Estimates for ideal, clean interfaces

P63/mmc Nb2AlC(0001) on I4/mmm Mn2Au(110); ML-estimated r2SCAN+rVV10; interface separation energy: 3.8 J m⁻²
Au (110)/MnGa (001) interface; ML-estimated r2SCAN+rVV10; interface separation energy: 3.5 J m⁻²
hexagonal NbN (10-10)/AgAlSe₂ (110) interface; ML-estimated r2SCAN+rVV10 (remark: this method failed a lab check: work of separation); interface separation energy: 0.6 J m⁻²
CuAu(101) on SiO2(101) (α-cristobalite structure); ML-estimated r2SCAN+rVV10 (remark: this method failed a lab check: a work of adhesion's change between two substrates); work of interfacial separation per unit area: 0.4 J m⁻²
LaLuO₃ (100)/ZnSe (110) interface; ML-estimated r2SCAN+rVV10; interface separation energy: 1.2 J m⁻²
P-6m2 MoC(10-11) on Pnma TiSi(110); ML-estimated r2SCAN+rVV10; interface separation energy: 3.8 J m⁻²
TaIr₃ (100)/Sr₂Ge (010) interface; ML-estimated r2SCAN+rVV10 (remark: this method failed a lab check: work of separation); interface separation energy: 3.1 J m⁻²
Zn (0001)–LaGaO₃ (100) interface; ML-estimated r2SCAN+rVV10 (remark: this method failed a lab check: a work of adhesion's change between two substrates); work of interfacial separation per unit area: 0.8 J m⁻²